Values estimated by a neural network.

We ran ML-r2SCAN meta-GGA on ScZr4Pt5Sb5 (R3m) and found that its bulk modulus K is 132 GPa. We ran ML-r2SCAN meta-GGA on tetragonal Ac$_2$Cu$_2$Zr (P4/mbm, #127) and found that its bulk modulus K is 54 GPa. When tetragonal Rb$_2$KCrH$_6$ (P4/n, #85) is calculated with ML-r2SCAN meta-GGA, the bulk modulus K is 18.7 GPa. We ran ML-r2SCAN meta-GGA on MgFe3RuAs4 (P-43m) and found that its bulk modulus K is 71 GPa. We ran ML-r2SCAN meta-GGA on Ta3Ga2C2 (R-3m) and found that its bulk modulus K is 193 GPa. We ran ML-r2SCAN meta-GGA on monoclinic AsN$_9$ (P2$_1$/c, #14) and found that its bulk modulus K is 10.7 GPa. When tetragonal Ir$_4$Sn$_5$ (P$\bar{4}$c2, #116) is calculated with ML-r2SCAN meta-GGA, the bulk modulus K is 158 GPa. When monoclinic NaCuCrSe$_3$ (P2$_1$/m, #11) is calculated with ML-r2SCAN meta-GGA, the bulk modulus K is 41.8 GPa. When V2PdPt (Cmmm) is calculated with ML-GGA-PBEsol, the bulk modulus K is 244 GPa. We ran ML-r2SCAN meta-GGA on orthorhombic YbAu$_3$ (Pmmn, #59) and found that its bulk modulus K is 102 GPa. We ran ML-r2SCAN meta-GGA on tetragonal V$_2$ReH (I$\bar{4}$m2, #119) and found that its bulk modulus K is 255 GPa. We ran ML-r2SCAN meta-GGA on Li7I8 (C2) and found that its bulk modulus K is 12.7 GPa. When Co2Ir (Pnma) is calculated with ML-r2SCAN meta-GGA, the bulk modulus K is 242 GPa. We ran ML-r2SCAN meta-GGA on rhombohedral Sc$_2$Rh$_4$MnAl (R$\bar{3}$m, #166) and found that its bulk modulus K is 171 GPa. We ran ML-r2SCAN meta-GGA on cubic Ba$_2$RhSiO$_6$ (Fm$\bar{3}$m, #225) and found that its bulk modulus K is 178 GPa. We ran ML-r2SCAN+rVV10 on monoclinic Ba$_3$As$_2$S$_7$ (C2/c, #15) and found that its bulk modulus K is 30.8 GPa. When tetragonal Sn$_8$Mo$_3$Pd$_3$ (P4$_1$, #76) is calculated with ML-r2SCAN meta-GGA, the bulk modulus K is 112 GPa. We ran ML-r2SCAN meta-GGA on orthorhombic Zr$_3$InN (Cmcm, #63) and found that its bulk modulus K is 139 GPa. We ran ML-r2SCAN meta-GGA on tetragonal Ti$_3$Mn$_{10}$NiW$_{16}$ (P4$_2$/mnm, #136) and found that its bulk modulus K is 230 GPa. We ran ML-r2SCAN meta-GGA on trigonal Cr$_2$NSe$_2$ (P$\bar{3}$m1, #164) and found that its bulk modulus K is 47.3 GPa. When orthorhombic C$_{14}$H$_6$MgKN$_2$O$_8$ (Imm2, #44) is calculated with ML-r2SCAN+rVV10, the bulk modulus K is 26.1 GPa. When AgSbS2 (C2/c) is calculated with ML-r2SCAN+rVV10, the bulk modulus K is 28.1 GPa. We ran ML-r2SCAN meta-GGA on cubic Sr$_6$Mg$_{23}$Sb (Fm$\bar{3}$m, #225) and found that its bulk modulus K is 30.9 GPa. When tetragonal La$_2$Ni$_3$PdP$_4$ (P$\bar{4}$m2, #115) is calculated with ML-r2SCAN meta-GGA, the bulk modulus K is 137 GPa.